Machine-learning estimates, not calculations

## hexagonal La2O3 [P-3m1], Li at an interstitial site and the Li_i defect on neighbouring sites
surrogate HSE06 results
charge-conserving binding energy for Li_i(+1) + Li_i(+1) → Li_i–Li_i(+2): 0.03 eV

## wurtzite AlN [P63mc], Mo on Al's site next to interstitial Co
estimated HSE06 results
binding energy of the complex formed via Mo_Al(-1) + Co_i(0) → Mo_Al–Co_i(-1): 1.56 eV

## α-CaF2, extra, interstitial chromium atom beside substitutional silicon on the calcium sublattice
estimated HSE06 results
remark: shallow levels aren't counted
+5/+4 level, VBM-referenced: 1.59 eV

## monoclinic HfO2, Fe_Hf–V_Hf complex in charge state 0
ML-r2SCAN results
migration barrier: 3.2 eV

## crystalline InGaZnO4, with Ga and Zn ordered in rows, Te_O substitutional defect in the first coordination shell of a single Ga atom replacing Zn
ML-estimated HSE06 results
binding energy of the complex formed via Ga_Zn(+1) + Te_O(0) → Ga_Zn–Te_O(+1): 0.16 eV

## rock-salt MgO, Li on Mg's site next to interstitial Fe
estimated HSE06 results
binding energy of the neutral pair: 5.35 eV

## C [Fd-3m], nearest-neighbour pair of one Al atom in place of a host C atom and the O interstitial
estimated HSE06 results
remark: shallow levels aren't counted
ε(-1/-3) referenced to the valence band edge: 4.68 eV

## silicon, Sb on Si's site next to Se on Si's site
ML-HSE06 results
energy lowering upon pairing, Sb_Si(+1) + Se_Si(0) + e⁻ → Sb_Si–Se_Si(0): 0.78 eV

## tetragonal ZrO2, Pd interstitial carrying total charge +1
ML-predicted HSE06 results
energy barrier for diffusion (excluding formation): 1.64 eV

## bulk 2H-WSe2, complex of manganese at a tungsten site and niobium in place of one tungsten atom
ML-predicted HSE06 results
remark: shallow levels aren't counted
energy of the 0/-1 transition below the conduction band bottom: 0.46 eV

## HfZrO4 [Pc], Zn on Hf's site next to interstitial O, an ordered alloy
ML-estimated HSE06 results
binding energy for all-neutral constituents: 1.48 eV

## hafnon, HfSiO4, complex of substitutional N on the O sublattice and substitutional W on the Si sublattice
surrogate HSE06 results
remark: shallow levels aren't counted
location of ε(0/-1) above the valence band edge: 5.13 eV

## zinc-blende GaSb, Ga substituting for Sb next to Mg in place of one Ga atom
estimated HSE06 results
fixed-charge binding energy for Ga_Sb(0) + Mg_Ga(-1) → Ga_Sb–Mg_Ga(-1): 0.39 eV

## ZnS [F-43m], Be(Zn) diffusing via V(Zn) [-2], zinc-blende
ML-estimated r2SCAN results
migration enthalpy: 1.55 eV

## wurtzite BeO [P63mc], nearest-neighbor pair of N replacing an O atom and Cu in place of one Be atom
ML-predicted HSE06 results
binding energy when E_F lies at mid-gap: 0.12 eV

## CdTe [F-43m], migration of interstitial Si, zinc-blende, charge +4
ML-estimated HSE06 results
migration energy: 1.48 eV